Within ML-r²SCAN+D3, glassy Al21Ge30As15S34 (remark: a learned potential made the glass) is found to have a per-atom formation energy of -0.55 eV atom⁻¹.

Within ML-r2SCAN, monoclinic InCaCsSiH2 (space group No. 12) is found to have a conduction-band effective mass of 0.43 m0.